formula  space group  case  theory  predicted band gap energy at the crystal face [eV]
CaTaO4  P2/c  (011) face  ML-r2SCAN+U  2.38